Machine-learning estimates, not calculations

{"compound": "monoclinic HfO2", "system": "Be interstitial next to a Li_i interstitial", "method": "ML-predicted HSE06", "binding energy (Fermi level at mid-gap) [eV]": -0.27}